Approximate values from a learned model for possibly hypothetical materials (not calculations):

monoclinic CuScTe2 (#10)
functional: ML-r²SCAN+rVV10
interband ε2 (1.5 eV): 11

orthorhombic BaZrSe3 (#44)
functional: ML-r²SCAN+rVV10
interband ε2 (1.5 eV): 4.6

monoclinic Sr5Ca6Ga3As5Rh3 (#11)
functional: ML-r²SCAN+rVV10
interband ε2 (1.5 eV): 9

CoCu3Si8Sn16 (P-42m)
functional: ML-r²SCAN
interband ε2 (1.5 eV): 25

orthorhombic TaMo2Ir (#71)
functional: ML-r²SCAN
interband ε2 (1.5 eV): 36

monoclinic Sc6AsSe3Te2 (#12)
functional: ML-r²SCAN
interband ε2 (1.5 eV): 7

cubic PtIn7GeO8 (#216)
functional: ML-r²SCAN
interband ε2 (1.5 eV): 1.4

tetragonal Sc2ZnGe2 (#127)
functional: ML-r²SCAN
interband ε2 (1.5 eV): 20

rhombohedral Cr3Co2Si2 (#160)
functional: ML-r²SCAN
interband ε2 (1.5 eV): 26

orthorhombic BaPt2Zn3 (#63)
functional: ML-r²SCAN
interband ε2 (1.5 eV): 23

tetragonal Hf2PdSb3 (#115)
functional: ML-r²SCAN
interband ε2 (1.5 eV): 20

SrLa3Zn8Ag40 (Pmmm)
functional: ML-r²SCAN
interband ε2 (1.5 eV): 17

orthorhombic Hf2Rh5Pt (#55)
functional: ML-r²SCAN
interband ε2 (1.5 eV): 32

trigonal CaSn4 (#164)
functional: ML-r²SCAN
interband ε2 (1.5 eV): 38

Rh4SnBi (Pmn21)
functional: ML-r²SCAN
interband ε2 (1.5 eV): 40

hexagonal CaCr6Ga4 (#187)
functional: ML-r²SCAN
interband ε2 (1.5 eV): 23